{"formula": "GaSe2", "sg": "P-3m1", "xc": "ML-r2SCAN+rVV10", "VLT (10 nm film) [%]": 55.8}
{"formula": "MgNi6Si4", "sg": "P-6m2", "xc": "ML-r²SCAN", "VLT (10 nm film) [%]": 27.6}
{"formula": "PdRhTi2", "sg": "P4/mmm", "xc": "ML-r²SCAN", "VLT (10 nm film) [%]": 26.6}
{"formula": "CaCu4Ru9Sc2Si7", "sg": "Immm", "xc": "ML-r²SCAN", "VLT (10 nm film) [%]": 25.2}
{"formula": "Co6Ga4Ge3In3Mn8", "sg": "P-6m2", "xc": "ML-r²SCAN", "VLT (10 nm film) [%]": 26.3}
{"formula": "Cu3Si2Zr3", "sg": "P6_3/mcm", "xc": "ML-r²SCAN", "VLT (10 nm film) [%]": 21.1}
{"formula": "Bi4SrY6", "sg": "P-6m2", "xc": "ML-r²SCAN", "VLT (10 nm film) [%]": 38.6}
{"formula": "Al2GaPt8", "sg": "R-3m", "xc": "ML-r²SCAN", "VLT (10 nm film) [%]": 20.5}
{"formula": "LaPdZnGe2", "sg": "I-4m2", "xc": "ML-r²SCAN", "VLT (10 nm film) [%]": 26.2}
{"formula": "AuHfPd", "sg": "I4mm", "xc": "ML-r²SCAN", "VLT (10 nm film) [%]": 32.3}
{"formula": "AgBiSn2", "sg": "Pmmn", "xc": "ML-r2SCAN+rVV10", "VLT (10 nm film) [%]": 15.0}
{"formula": "Sr4Zn6In3Cu2Sn9", "sg": "P6/mmm", "xc": "ML-r²SCAN", "VLT (10 nm film) [%]": 16.2}
{"formula": "BaCrO3", "sg": "R-3", "xc": "ML-r²SCAN", "VLT (10 nm film) [%]": 89}
{"formula": "Pr3MgCu2AgIn2", "sg": "Cm", "xc": "ML-r²SCAN", "VLT (10 nm film) [%]": 25.3}
{"formula": "Ca4In3Mg", "sg": "I4/mmm", "xc": "ML-r²SCAN", "VLT (10 nm film) [%]": 30.5}
{"formula": "Ge5Zr2", "sg": "Pmmn", "xc": "ML-r²SCAN", "VLT (10 nm film) [%]": 16.2}
{"formula": "H5Li4PdPt2Rh2", "sg": "C222", "xc": "ML-r²SCAN", "VLT (10 nm film) [%]": 36.8}
{"formula": "Ga3Mg3Ni2Pb", "sg": "P-62m", "xc": "ML-r²SCAN", "VLT (10 nm film) [%]": 17.5}
{"formula": "Cu5Mn2Zn", "sg": "I4/mmm", "xc": "ML-r²SCAN", "VLT (10 nm film) [%]": 33.7}
{"formula": "Bi2Hf2PZn", "sg": "P4mm", "xc": "ML-r2SCAN+rVV10", "VLT (10 nm film) [%]": 21.8}
{"formula": "YCuNb2Si2", "sg": "Imma", "xc": "ML-r²SCAN", "VLT (10 nm film) [%]": 22.8}
{"formula": "La6S2Se3Te", "sg": "C2/m", "xc": "ML-r2SCAN+rVV10", "VLT (10 nm film) [%]": 76.9}
{"formula": "LaMg4Sr2", "sg": "Cmmm", "xc": "ML-r²SCAN", "VLT (10 nm film) [%]": 37.0}
{"formula": "Al9Li9Sr4YZr", "sg": "Pmmm", "xc": "ML-r²SCAN", "VLT (10 nm film) [%]": 30.5}